None of the values below was calculated or measured; each is a machine-learned estimate of what the named method would yield. Some random noise has been added.

Going by ML-predicted HSE06, the neutral-pair binding energy (positive when the pair is more stable than its separate neutral parts) for the H_O substitutional defect paired with Ni on the Ti sublattice at nearest-neighbour distance in anatase TiO2 should be 1.2 eV.
For TiO2 (P42/mnm) containing Te on the O sublattice and the Ga_Ti substitutional defect as nearest neighbours, the ML-predicted HSE06 pairing energy (isolated neutral defects minus neutral pair, positive if bound) is about 1.1 eV.
According to ML-predicted HSE06, the association energy (energy released on pairing, with all species neutral) for an extra Nb atom between lattice sites and the Ag_i defect on neighbouring sites in SiC (P63mc) equals 2.6 eV.
ML-predicted HSE06 neutral-pair binding energy (positive when the pair is more stable than its separate neutral parts) for Pd at a site normally held by Ga as a nearest neighbour of the Zn_Ga substitutional defect in GaP (F-43m): about 0.1 eV.
When Ag at a site normally held by Cu with the As-on-O substitution as its nearest neighbour in Cu2O (remark: all defects neutral) is treated with ML-predicted HSE06, the pair binding energy is 0.0 eV.
The ML-predicted HSE06 number for the binding energy (separated minus paired, all defects neutral) of one Sn atom in place of a host Zr atom adjacent to interstitial Fe in ZrSiO4 is 0.70 eV.
Using ML-predicted HSE06, we find that the binding energy (neutral pair relative to its separate neutral parts, positive if bound) for the 1NN complex of an extra Cr atom between lattice sites with a single Cu interstitial in rock-salt MgO is 2.0 eV.
System: the C-on-Si substitution and a single Si vacancy on neighbouring sites in zircon, ZrSiO4; functional: ML-predicted HSE06; neutral-pair binding energy (positive when the pair is more stable than its separate neutral parts): 0.6 eV.
The ML-predicted HSE06 result for the binding energy (energy released when two neutral defects form a neutral pair) of InGaZnO4 with S at a site normally held by O sitting right next to one F atom in an interstitial position is 0.1 eV.
Note that the ML-predicted HSE06 binding energy (separated minus paired, all defects neutral) for substitutional vanadium on the Te site next to the Sn_Te substitutional defect in monolayer MoTe2 is 1.2 eV.
